{"formula": "amorphous Ti94Co6 at 2.280 g/cm³", "xc": "ML-r²SCAN+rVV10", "remark": "a learned potential made the glass", "ΔE_form [eV per atom]": 0.18}